Learned estimates of DFT results for real and hypothetical materials:

With ML-GW (G0W0 from r2SCAN), we obtain for ZnCaP (space group Cm) a predicted E_g of 0.89 eV.